Surrogate-model predictions

According to ML-predicted HSE06, a defect pair of sulfur incorporated on the oxygen sublattice and fluorine in an interstitial position in α-quartz silica (P3<sub>2</sub>21, No. 154) (remark: shallow levels aren't counted) has a trap level E<sub>t</sub> − E<sub>v</sub> (+1/0) of 2.8 eV.

At the surrogate HSE06 level, a defect pair of bromine incorporated on the oxygen sublattice and hydrogen in an interstitial position in monoclinic gallium oxide (remark: shallow levels aren't counted) shows a trap level E<sub>t</sub> − E<sub>v</sub> (+2/0) of 4.17 eV.

According to ML-HSE06, Na on Zr's site next to a vacancy of O in monoclinic ZrO2 (P21/c) has an E<sub>bind</sub> (neutral defects, energy released on pairing) of 7.31 eV.

According to estimated HSE06, a defect pair of sodium incorporated on the hafnium sublattice and scandium incorporated on the hafnium sublattice in polar orthorhombic hafnium oxide (Pca2<sub>1</sub>, No. 29) (remark: shallow levels aren't counted) has a trap level E<sub>t</sub> − E<sub>v</sub> (-1/-2) of 1.31 eV.